Machine-learning estimates, not calculations

{"compound": "α-quartz SiO2", "space_group": "P3221", "system": "1NN complex of the Zn_Si substitutional defect with an extra Fe atom between lattice sites", "method": "ML-HSE06", "remark": "shallow levels aren't counted", "0/-1 transition level relative to the CBM (downward) [eV]": 4.94}
{"compound": "2H-MoS2", "space_group": "P63/mmc", "system": "As occupying one Mo site immediately neighbouring the Ga_S substitutional defect", "method": "surrogate HSE06", "remark": "shallow levels aren't counted", "E_C − ε(-1/-2) [eV]": 0}
{"compound": "bulk 2H-WSe2", "system": "P on the Se sublattice with In on the W sublattice as its nearest neighbour", "method": "ML-HSE06", "remark": "shallow levels aren't counted", "transition level below conduction band (-2/-3) [eV]": 0.27}
{"compound": "Si2N2O", "space_group": "Cmc21", "system": "silver atom occupying a silicon site next to a selenium atom occupying a nitrogen site", "method": "ML-estimated HSE06", "remark": "shallow levels aren't counted", "depth of the -2/-4 level below the CBM [eV]": 0.06}
{"compound": "α-Al2O3", "system": "Na on Al's site next to interstitial Cr", "method": "ML-estimated HSE06", "remark": "shallow levels aren't counted", "transition level below conduction band (-1/-2) [eV]": 1.84}
{"compound": "4H-SiC", "space_group": "P63mc", "system": "one Cl atom in an interstitial position and the Ti-on-Si substitution side by side", "method": "surrogate HSE06", "remark": "shallow levels aren't counted", "0/-1 thermodynamic level below the CBM [eV]": 0.64}
{"compound": "diamond-cubic Ge", "space_group": "Fd-3m", "system": "substitutional Zn on the Ge site as a nearest neighbour of a vacancy on the Ge sublattice", "method": "ML-predicted HSE06", "remark": "shallow levels aren't counted", "0/-1 thermodynamic level below the CBM [eV]": 0.69}
{"compound": "monoclinic ZrO2", "space_group": "P21/c", "system": "substitutional Ti on the Zr site immediately neighbouring C at a site normally held by Zr", "method": "estimated HSE06", "remark": "shallow levels aren't counted", "transition level below conduction band (-1/-3) [eV]": 0.93}